formula, symmetry, case, theory, remark, charge-state transition level (+/0) referenced to the VBM [eV]
Mg2Nb6VNi3N15, "I-4, No. 82", native vanadium interstitial, ML-HSE06, further charges may be stable, 1.6
Cu6SnWS8, "F-43m, No. 216", As(Sn) defect, ML-HSE06, further charges may be stable, 0.9
Cu3In3O8, "P21/c, No. 14", H(O) defect, ML-r²SCAN with HSE06 band edges, further charges may be stable, 1.3
CdS, R3m, interstitial H, ML-r²SCAN with HSE06 band edges, further charges may be stable, 2.1